Machine-learning estimates, not calculations

## R-3m PtCoO2(11-20) on I4/mmm BaO2(110)
ML-predicted r²SCAN+rVV10 results
remark: this method failed a lab check: work of separation
work of separation: 1.45 J/m²

## Ba4As2O(001) (I4/mmm) covered by PaAs2(001) (P4/nmm)
ML-predicted r²SCAN+rVV10 results
remark: this method failed a lab check: work of separation
work of separation: 0.61 J/m²

## SiC(110) (F-43m) covered by CuAl2(211) (I4/mcm)
ML-predicted r²SCAN+rVV10 results
remark: this method failed a lab check: work of separation
work of separation: 2.79 J/m²

## YPt3(111) (Pm-3m) covered by Pb(100) (Fm-3m)
ML-predicted r²SCAN+rVV10 results
work of separation: 2.16 J/m²

## Ca3WO6(001) (P2_1/c) covered by ThTe(110) (Pm-3m)
ML-predicted r²SCAN+rVV10 results
remark: this method failed a lab check: work of separation
work of separation: 1.8 J/m²

## HoTl(110) (Pm-3m) covered by LaZn(110) (Pm-3m)
ML-predicted r²SCAN+rVV10 results
work of separation: 2.07 J/m²

## BaZnOS(001) (Cmcm) covered by NbN(10-11) (P-6m2)
ML-predicted r²SCAN+rVV10 results
remark: this method failed a lab check: work of separation
work of separation: 1.32 J/m²

## Fm-3m ScSe(100) on P4/nmm NdSF(001)
ML-predicted r²SCAN+rVV10 results
remark: this method failed a lab check: work of separation
work of separation: 1.49 J/m²